According to ML-r2SCAN meta-GGA, triclinic AlCr₃Pd₆S₃O₂₁ [P1̄, no. 2] has a vibrational Helmholtz energy A_vib at 1000 K of -168 meV per atom.

According to ML-r²SCAN+U, monoclinic AgCuFeCrO₄ [P2/c, no. 13] has a vibrational Helmholtz energy A_vib at 1000 K of -236 meV per atom.

According to ML-r2SCAN meta-GGA, tetragonal Nd₂Sn₂O₅S₂ [I4/mmm, no. 139] has a vibrational Helmholtz energy A_vib at 1000 K of -272 meV per atom.

At the ML-r2SCAN meta-GGA level, orthorhombic LaNaTi₂O₆ [Pmc2₁, no. 26] shows a vibrational Helmholtz energy A_vib at 1000 K of -233 meV per atom.

At the ML-r²SCAN+rVV10 level, PdGeSeBr2 [C2/m] shows a vibrational Helmholtz energy A_vib at 1000 K of -473 meV per atom.

At the ML-r2SCAN meta-GGA level, Ho2Ni21B6 [Fm-3m] shows a vibrational Helmholtz energy A_vib at 1000 K of -286 meV per atom.

At the ML-r2SCAN meta-GGA level, monoclinic potassium yttrium tungstate [P2/c, no. 13] shows a vibrational Helmholtz energy A_vib at 1000 K of -231 meV per atom.

At the ML-r2SCAN meta-GGA level, BaLa3Mn2Ru6Rh8 [Imm2] shows a vibrational Helmholtz energy A_vib at 1000 K of -442 meV per atom.